Machine-learning estimates, not calculations

[ML-predicted r2SCAN+rVV10] KAgO(110)/hexagonal CdS(10-10): work of separation = 0.45 J/m²
[ML-predicted r2SCAN+rVV10] MoP2(010)/MoSi2(001): work of separation = 2.01 J/m²